Compound	Space group	Case	Functional	Remark	Result
Bi3LaO6	P21/m, #11	neutral Bi vacancy defect, Bi-rich	ML-r2SCAN+rVV10	-	formation energy E_f 4.7 eV
Mo3PtLi(210)	P213, #198	-	ML-DFT-r2SCAN	-	E_surf 2.5 J m⁻²
VMg2SrF8	Cmmm, #65	-	ML-DFT-HSE06	-	predicted energy band gap 3.6 eV
Ag2Mg3O9	R-3c, #167	at 300 K	ML-DFT-r2SCAN	-	lattice contribution to thermal conductivity in the isotopically pure limit 9 W/m-K
glassy Ta0.37Zr0.26Hf0.26B0.11O2.13	-	-	ML-r2SCAN+rVV10	a learned potential made the glass	density 7.2 g/cc
In0.0625Al0.8125Ga0.125As0.9375Sb0.0625/In0.4375Al0.5Ga0.0625As0.75P0.25 on InP(001)	-	-	ML-HSE06 + spin-orbit coupling	this method failed a lab check	conduction-band edge of In0.4375Al0.5Ga0.0625As0.75P0.25 above that of In0.0625Al0.8125Ga0.125As0.9375Sb0.0625 -0.1 eV
a-Al0.6Mg0.4O0.95N0.24 on a monolayer MoS2 substrate	-	-	ML-r2SCAN with hybrid band edges	a learned potential made the glass; this method failed a lab check	electron tunneling barrier 2.5 eV
a-Si0.9Lu0.1O1.95 on a monolayer WS2 substrate	-	-	ML-r2SCAN with hybrid band edges	a learned potential made the glass; this method failed a lab check	electron tunneling barrier 2.6 eV